Surrogate-model predictions

ML-predicted r2SCAN+rVV10 gives cubic Cu3Au(100) deposited on monoclinic tantalum diantimonide (10-1) a W_sep of 2.01 J/m2.
ML-predicted r2SCAN+rVV10 predicts that cubic scandium dodecaboride (100) deposited on kesterite CZTS(001) (remark: this method failed a lab check: work of separation) has a W_sep of 1.82 J/m2.
ML-predicted r2SCAN+rVV10 predicts that cubic ZrMo2(100) deposited on orthorhombic copper germanium telluride (101) has a W_sep of 3.29 J/m2.
ML-predicted r2SCAN+rVV10 gives rock-salt sodium iodide (110) deposited on tetragonal zinc fluoride (100) a W_sep of 0.64 J/m2.
ML-predicted r2SCAN+rVV10 predicts that monoclinic molybdenum dioxide (100) deposited on trigonal SrMg2As2(0001) (remark: this method failed a lab check: work of separation) has a W_sep of 1.42 J/m2.
ML-predicted r2SCAN+rVV10 gives orthorhombic Cu2SnTe3(010) deposited on rock-salt nickel oxide (100) (remark: this method failed a lab check: work of separation) a W_sep of 0.64 J/m2.
ML-predicted r2SCAN+rVV10 gives aluminum(001) on top of sinoite-structured disilicon dinitride oxide (110) (remark: this method failed its lab check) a W_sep of 1.58 J/m2.
ML-predicted r2SCAN+rVV10 gives orthorhombic nickel monosilicide (111) deposited on hexagonal dysprosium(10-10) a W_sep of 3.5 J/m2.
ML-predicted r2SCAN+rVV10 predicts that hexagonal Ti2InN(0001) deposited on cubic hafnium dodecaboride (111) has a W_sep of 8.59 J/m2.
ML-predicted r2SCAN+rVV10 gives C15 YRh2(111) deposited on rhombohedral PdCoO2(0001) a W_sep of 4.57 J/m2.
ML-predicted r2SCAN+rVV10 gives barium(110) on top of B-ended rhombohedral MoB2-structured molybdenum diboride (0001) (remark: this method has passed no lab check, and failed one on pairs that react) a W_sep of 2.85 J/m2.
ML-predicted r2SCAN+rVV10 gives fcc rhodium(100) deposited on rhombohedral germanium telluride (11-20) (remark: this method failed a lab check: work of separation) a W_sep of 3.09 J/m2.
ML-predicted r2SCAN+rVV10 gives Pm-3m VTc(111) on R-3m RbHoSe2(0001) (remark: this method failed a lab check: work of separation) a W_sep of 0.43 J/m2.
ML-predicted r2SCAN+rVV10 predicts that I-43m Pd16S7(110) on Fd-3m Ti2C(110) has a W_sep of 4.95 J/m2.
ML-predicted r2SCAN+rVV10 predicts that orthorhombic Ba3P4(010) deposited on wurtz-stannite Cu2HgSiS4(010) has a W_sep of 0.75 J/m2.
ML-predicted r2SCAN+rVV10 gives cubic barium fluoride (110) deposited on cubic manganese sulfide (100) a W_sep of 0.59 J/m2.
ML-predicted r2SCAN+rVV10 predicts that 1T-PtTe2(0001) deposited on hexagonal lanthanum fluoride selenide (10-12) (remark: this method failed a lab check: work of separation) has a W_sep of 0.5 J/m2.
ML-predicted r2SCAN+rVV10 gives Pbam Y4C5(100) on Im-3m Ta(110) a W_sep of 2.37 J/m2.
ML-predicted r2SCAN+rVV10 predicts that cubic dysprosium dihydride (110) deposited on cubic lutetium oxide (110) (remark: this method failed a lab check: work of separation) has a W_sep of 1.79 J/m2.
ML-predicted r2SCAN+rVV10 gives P6/mmm YCu5(0001) on P-6m2 WN(10-10) a W_sep of 2.59 J/m2.
ML-predicted r2SCAN+rVV10 predicts that half-Heusler yttrium platinum antimonide (100) deposited on tetragonal calcium hydride iodide (001) has a W_sep of 0.4 J/m2.
ML-predicted r2SCAN+rVV10 gives Cmcm Y3Ge4(001) on Cmcm ZrTe5(010) a W_sep of 0.94 J/m2.
ML-predicted r2SCAN+rVV10 predicts that hexagonal palladium silicide (11-21) deposited on hexagonal Pt2Ge(11-21) has a W_sep of 3.28 J/m2.
ML-predicted r2SCAN+rVV10 gives aluminum(111) on top of ζ-Fe2N-structured dimolybdenum carbide (111) (remark: this method has passed no lab check, and failed one on pairs that react) a W_sep of 3.28 J/m2.
ML-predicted r2SCAN+rVV10 gives tetragonal magnesium fluoride (100) deposited on tetragonal Ca4Sb2O(001) a W_sep of 0.69 J/m2.
ML-predicted r2SCAN+rVV10 gives C2/m NbTe2(10-1) on R-3c ZnCO3(10-14) (remark: this method failed a lab check: work of separation) a W_sep of 0.25 J/m2.
ML-predicted r2SCAN+rVV10 predicts that Fm-3m YB12(110) on Fd-3m YIr2(110) has a W_sep of 4.68 J/m2.
ML-predicted r2SCAN+rVV10 predicts that Pm-3m TiIr3(111) on P63/mmc Co(0001) has a W_sep of 4.62 J/m2.
ML-predicted r2SCAN+rVV10 predicts that Nb(110) on LiGaO2(100) (β-NaFeO2 structure) (remark: this method failed a lab check: a work of adhesion's change between two substrates) has a W_sep of 2.43 J/m2.
ML-predicted r2SCAN+rVV10 predicts that orthorhombic Ir3Si4(100) deposited on cubic magnesium aluminate (100) (remark: this method failed a lab check: work of separation) has a W_sep of 2.49 J/m2.
ML-predicted r2SCAN+rVV10 gives cubic cobalt aluminide (100) deposited on body-centered tetragonal indium(110) a W_sep of 3.68 J/m2.
ML-predicted r2SCAN+rVV10 gives cubic rhodium silicide (110) deposited on tetragonal bismuth oxyiodide (001) (remark: this method failed a lab check: work of separation) a W_sep of 0.31 J/m2.